Properties predicted by machine learning for possibly hypothetical materials.

Task: estimate the ML-r2SCAN result for Ba2PdZn4Si3 (P-4m2).
Answer: rms electron group velocity at EF 5.60 ×10⁵ m/s

Q: What does ML-r2SCAN give for La₃Ti₇Cd₆Pd (Pca2₁)?
A: The rms electron group velocity at EF is 1.84 ×10⁵ m/s.

Task: estimate the ML-r2SCAN result for Y7Mg24InSn8 (P-1).
Answer: rms electron group velocity at EF 4.05 ×10⁵ m/s

Task: estimate the ML-r2SCAN result for Cu₂NiSi (P6₃/mmc).
Answer: rms electron group velocity at EF 7.14 ×10⁵ m/s